Estimated by a model fitted to DFT

ML-r²SCAN+rVV10 gives tetragonal TaNi₂ (001)/orthorhombic TaB (111) a work of separation W_sep of 4.87 J/m2.
ML-r²SCAN+rVV10 gives Pm-3m ScPd3(100) on Fm-3m YSb(100) a work of separation W_sep of 2.34 J/m2.
ML-r²SCAN+rVV10 predicts that rhombohedral TlBiS₂ (0001)/orthorhombic Sr₂PdO₃ (001) has a work of separation W_sep of 0.31 J/m2.
ML-r²SCAN+rVV10 predicts that rhombohedral Zr₃O (0001)/orthorhombic InGaN₂ (010) [wurtzite (10-10)] (remark: this method failed a lab check: work of separation) has a work of separation W_sep of 3.84 J/m2.
ML-r²SCAN+rVV10 gives hexagonal VB₂ (101̄1)/orthorhombic RuB₂ (110) a work of separation W_sep of 3.93 J/m2.
ML-r²SCAN+rVV10 predicts that hexagonal MgB₂ (0001)/cubic Fe (110) has a work of separation W_sep of 5.55 J/m2.
ML-r²SCAN+rVV10 gives tetragonal IrO₂ (110)/hexagonal Pt₂Ge (101̄0) a work of separation W_sep of 2.18 J/m2.
ML-r²SCAN+rVV10 predicts that Fm-3m CoSi2(110) on P63/mmc Pt2Si3(0001) has a work of separation W_sep of 2.85 J/m2.
ML-r²SCAN+rVV10 gives Fm-3m Al(100) on Pm-3n V3Ge(111) a work of separation W_sep of 3.4 J/m2.
ML-r²SCAN+rVV10 gives rhombohedral PtCoO₂ (0001)/tetragonal CuBS₂ (110) (remark: this method failed a lab check: work of separation) a work of separation W_sep of 3.04 J/m2.
ML-r²SCAN+rVV10 predicts that monoclinic Ir₄Si₅ (001)/tetragonal CuAlS₂ (103) (remark: this method failed a lab check: work of separation) has a work of separation W_sep of 1.42 J/m2.
ML-r²SCAN+rVV10 gives P6/mmm YGa2(10-11) on Cmc21 WP2(111) a work of separation W_sep of 2.34 J/m2.
ML-r²SCAN+rVV10 predicts that Cmcm SrSn(111) on Cmcm ScGe2(021) has a work of separation W_sep of 1.45 J/m2.
ML-r²SCAN+rVV10 gives Pm-3m VTc(110) on Fm-3m Fe3Al(100) a work of separation W_sep of 4.57 J/m2.
ML-r²SCAN+rVV10 gives Al₃Sc (111) bonded to Ni₂B (112) (CuAl2 type) (remark: this method has passed no lab check, and failed one on pairs that react) a work of separation W_sep of 3.87 J/m2.
ML-r²SCAN+rVV10 gives cubic LaB₆ (111)/cubic RuAl (110) a work of separation W_sep of 2.81 J/m2.